compound; functional; remark; electron barrier height [eV]
amorphous Al0.7La0.3O1.5 on GaAs; ML-r²SCAN with hybrid band edges; "a learned potential made the glass; this method failed a lab check"; 2.28
Hf0.7Sr0.3O1.7 gate dielectric on Ga2AsSb; ML-r²SCAN with hybrid band edges; "a learned potential made the glass; this method failed a lab check"; 2.56
Be0.6La0.4O1.2 gate dielectric on gallium arsenide; ML-r²SCAN with hybrid band edges; "a learned potential made the glass; this method failed a lab check"; 2.40
Al0.5Y0.5O1.29N0.14 gate dielectric on gallium nitride; ML-r²SCAN with hybrid band edges; "a learned potential made the glass; this method failed a lab check"; 1.76